# Surrogate-model predictions for materials that may not exist (not first-principles results)

We ran ML-r2SCAN on tetragonal Al6Co3CuPd10 (P-4m2) and found that its ΔE_f is -0.6 eV/atom.